Values estimated by a neural network for real and hypothetical materials

With ML-r2SCAN+rVV10, we obtain for the (012) surface of Hg2Ga2Se5 (space group Pbca) a surface energy of 0.40 J m⁻². Calculations on a (010) slab of Mn2VO4 (space group Fdd2) with ML-r2SCAN+U yield a surface energy of 1.04 J m⁻². Calculations on a (021) slab of K3InSn (space group Cmc2_1) with ML-r2SCAN+rVV10 yield a surface energy of 0.26 J m⁻². With ML-PBEsol, we obtain for a (221) slab of Mg2Pd5P2 (space group P4/mmm) a surface energy of 1.34 J m⁻². Calculations on a (100) slab of BaLaGa3O7 (space group Cmm2) with ML-r²SCAN yield a surface energy of 1.20 J m⁻². Calculations on a (31-1) slab of Ac2ZnGeO6 (space group C2/m) with ML-r²SCAN yield a surface energy of 1.10 J m⁻². Calculations on a (102) slab of CaTiIr (space group P4/nmm) with ML-r²SCAN yield a surface energy of 1.10 J m⁻². With ML-r²SCAN, we obtain for the (011) surface of Si3Zr3N8 (space group Pmmn) a surface energy of 1.63 J m⁻². With ML-r²SCAN, we obtain for a (10-10) slab of La3NiWO6S3 (space group P6_3/m) a surface energy of 0.74 J m⁻². With ML-r²SCAN, we obtain for the (111) surface of V6AlSb (space group Pm-3) a surface energy of 2.16 J m⁻². Calculations on a (310) slab of Ca7Dy4Ho14Mg7Se35 (space group P4_2/mnm) with ML-r²SCAN yield a surface energy of 0.64 J m⁻². Calculations on the (100) surface of Hg3Ge5Pd3Pt (space group Pbcm) with ML-PBEsol yield a surface energy of 0.76 J m⁻². With ML-PBEsol, we obtain for the (021) surface of Ti5Zr4Pd2B4C5 (space group Pm) a surface energy of 2.35 J m⁻². With ML-r²SCAN, we obtain for a (110) slab of Y2Pt2Sn (space group P4/mbm) a surface energy of 1.31 J m⁻². With ML-r2SCAN+rVV10, we obtain for a (001) slab of VPd2Pt9 (space group P4/mmm) a surface energy of 2.22 J m⁻². With ML-r2SCAN+rVV10, we obtain for a (10-10) slab of AgCuCo2O4 (space group P-6m2) a surface energy of 1.55 J m⁻².